Compound, Symmetry, System, Functional, Remark, Result
TaNb2Au, Cmmm, -, ML-DFT-r2SCAN, -, bulk modulus B0 192 GPa
a-Si0.06As0.04Te0.11S0.79, -, -, ML-r2SCAN+rVV10, a learned potential made the glass, Young's modulus 11.7 GPa
Ca3Ti2Zn3Ga2Au2, Pmm2, -, ML-DFT-r2SCAN, -, enthalpy of formation -0.47 eV per atom
ErZn12 contact to AlAs (001), -, -, ML-DFT-r2SCAN, -, areal energy density of the interface 0.73 J/m2
Ba3Sr2Ge2N6, P213, Pm on the Sr site (Pm_Sr), ML-DFT-HSE06, further charges may be stable; 4f levels left out, (+/0) CTL above the VBM 2.60 eV
NiGaV3Se8, R3m, (11-23) surface plane, ML-DFT-r2SCAN, -, vacuum work function 5.28 eV
gurimite (barium orthovanadate), -, Si on the vanadium site (Si_V), ML-r2SCAN with HSE06 band edges, further charges may be stable, (0/-) CTL above the VBM 1.39 eV
Bi10Se19, P42/n, (001) surface plane, an ML model of the study of adsorption in HSE06 (starting from r2SCAN+rVV10's structures), -, sulfur adsorption energy calculated with the HSE06 hybrid functional 0.59 eV
K2In(HF2)Se2, C2221, -, ML-r2SCAN+rVV10, -, valence-band hole effective mass 1.64 m₀
AgBiSi2S6, C2/c, -, ML-DFT-r2SCAN, -, elastic shear modulus 15.7 GPa
PtTi on amorphous HfO2 with 7 O/nm² between them, -, -, ML-DFT-r2SCAN, a learned potential made the glass; this method failed a lab check, effective workfunction Φ_eff 4.28 eV
CaY2Se4, Pbam, -, ML-G0W0 with spin-orbit coupling, -, predicted electronic band gap 2.62 eV